The following values are all machine-learning estimates of the named functional's results, rather than calculations or measurements. Some random noise has been added.

Property: segregation energy per dopant atom; system: a single Be atom replacing Si at the buried interface of amorphous Al2O3-covered Si(001) (remark: an idealized interface; a learned potential made the glass); ML-estimated r2SCAN value: -1.09 eV.
In this work, the segregation energy (negative when the best interface site is more stable than a site inside the semiconductor) for the Nb_i defect at the junction of Pb and Ge(001) (remark: an idealized interface) at the ML-estimated r2SCAN level is -1.78 eV.
ML-estimated r2SCAN puts the interface segregation energy (lowest-energy interface site minus semiconductor bulk site) for an interstitial O atom sitting between the ZrGe film and the Si(111) surface (remark: an idealized interface) at -0.7 eV.
As for F at an interstitial site placed at the amorphous Tb2O3-on-Si(001) interface (remark: an idealized interface; a learned potential made the glass), the interfacial segregation energy (energy at the preferred interface site, taking the semiconductor interior as zero) with ML-estimated r2SCAN comes out at -3.3 eV.
Note that the ML-estimated r2SCAN segregation energy per dopant atom for Ge on a host lattice site at the interface of Si(110) with an overlayer of RhSi (FeSi type) (remark: an idealized interface) is about -0.3 eV.
Going by ML-estimated r2SCAN, the bulk-to-interface segregation energy for an extra Zr atom between lattice sites at the Ge(001) face beneath a layer of amorphous Lu0.8Nb0.2O1.7 (remark: an idealized interface; a learned potential made the glass) should be -4.8 eV.
Note on Pt at an interstitial site at the plane of contact between MoSi2 and Ge(110) (remark: an idealized interface): segregation energy (final minus initial energy as the dopant leaves the semiconductor interior for the best interface site) with ML-estimated r2SCAN is -1.6 eV.
